ML-r2SCAN+rVV10 gives Mo2Se5 [P3] a cohesion energy of 4.18 eV atom⁻¹.
ML-DFT (r2SCAN) predicts that Nb<sub>3</sub>GaSi (niobium gallium silicide) [Cmmm, No. 65] has a stiffness coefficient c<sub>66</sub> of 123.1 GPa.